Properties predicted by machine learning for materials that may not exist.

| compound | space group | theory | bulk modulus B [GPa] |
|---|---|---|---|
| MoTaURbO$_{9}$ | P1, #1 | ML-r²SCAN | 47.4 |